1. Ru2Si(010) deposited on Te2O5(001): ML-r2SCAN+rVV10 with HSE06 band edges (remark: this method failed a lab check) E_F − E_v at the interface 2.78 eV
2. Al(100) deposited on MgMoN2(0001): ML-r2SCAN+rVV10 with HSE06 band edges (remark: this method failed a lab check) E_F − E_v at the interface -0.12 eV